Estimated by a model fitted to DFT

Task: estimate the estimated r²SCAN+rVV10 result for Ni₃Sn₄ (100)/ZnO (11-20) (remark: this method failed a lab check: work of separation).
Answer: work of separation 1.57 J/m²

Q: What does estimated r²SCAN+rVV10 give for Au (100)/BaWO₄ (001) (remark: this method failed a lab check: work of separation)?
A: The work of separation is 0.52 J/m².

Q: What does estimated r²SCAN+rVV10 give for ScB₂ (11-20)/AcH₂ (111)?
A: The work of separation is 1.8 J/m².

Q: What does estimated r²SCAN+rVV10 give for Pm-3m CoGa(110) on Fm-3m MgSe(100) (remark: this method failed a lab check: work of separation)?
A: The work of separation is 0.71 J/m².

Task: estimate the estimated r²SCAN+rVV10 result for BaO (100)/trigonal Si₃N₄ (10-10).
Answer: work of separation 2.55 J/m²

Q: What does estimated r²SCAN+rVV10 give for SnSe (100) (Pnma)/SrIn₂P₂ (10-10)?
A: The work of separation is 0.45 J/m².

Q: What does estimated r²SCAN+rVV10 give for PdCu₃ (110)/cubic LaAlO₃ (110) (remark: this method failed a lab check: work of separation)?
A: The work of separation is 1.59 J/m².

Task: estimate the estimated r²SCAN+rVV10 result for MnPt (110)/YSF (0001) (remark: this method failed a lab check: work of separation).
Answer: work of separation 1 J/m²

Q: What does estimated r²SCAN+rVV10 give for LiGa (100)/HfIr₃ (100)?
A: The work of separation is 4.08 J/m².

Q: What does estimated r²SCAN+rVV10 give for ThSe (100)/In₄Se₃ (010) (remark: this method failed a lab check: work of separation)?
A: The work of separation is 0.56 J/m².

Q: What does estimated r²SCAN+rVV10 give for PdTe (0001)/Sc₅Ge₃ (0001)?
A: The work of separation is 3.69 J/m².

Task: estimate the estimated r²SCAN+rVV10 result for PtSn (10-10)/Sr₂NI (0001) (remark: this method failed a lab check: work of separation).
Answer: work of separation 0.27 J/m²

Task: estimate the estimated r²SCAN+rVV10 result for Ni (111)/CuAl₂ (110).
Answer: work of separation 4.17 J/m²

Q: What does estimated r²SCAN+rVV10 give for TiTe₂ (0001)/SrTiN₂ (001) (remark: this method failed a lab check: work of separation)?
A: The work of separation is 0.65 J/m².

Q: What does estimated r²SCAN+rVV10 give for PtTe (0001)/triclinic HfZrO₄ (101) [baddeleyite (-101)] (remark: this method failed a lab check: work of separation)?
A: The work of separation is 0.56 J/m².

Q: What does estimated r²SCAN+rVV10 give for P-4m2 InGaAs2(100) [zincblende (110)] on Fm-3m LiI(100)?
A: The work of separation is 0.25 J/m².

Q: What does estimated r²SCAN+rVV10 give for Nb₂B₃ (010)/Zr₅Ge₃ (10-10)?
A: The work of separation is 3.98 J/m².

Q: What does estimated r²SCAN+rVV10 give for Nb₃Pt (100)/LaGa₂ (0001)?
A: The work of separation is 3.51 J/m².

Q: What does estimated r²SCAN+rVV10 give for Pm-3m SrMg(100) on P-6m2 NbN(10-12)?
A: The work of separation is 3.04 J/m².

Q: What does estimated r²SCAN+rVV10 give for VH₂ (110)/Mg₃NF₃ (100) (remark: this method failed a lab check: work of separation)?
A: The work of separation is 1.74 J/m².

Task: estimate the estimated r²SCAN+rVV10 result for Immm RbO(001) on I4/mmm La2O2Te(103).
Answer: work of separation 0.27 J/m²

Task: estimate the estimated r²SCAN+rVV10 result for Pnma PtGe(101) on P4/mmm MnGa(001).
Answer: work of separation 3.29 J/m²

Task: estimate the estimated r²SCAN+rVV10 result for ZnSnF₆ (11-20)/Rb₂Se (111).
Answer: work of separation 0.58 J/m²

Q: What does estimated r²SCAN+rVV10 give for IrO₂ (110)/WB (001)?
A: The work of separation is 2.88 J/m².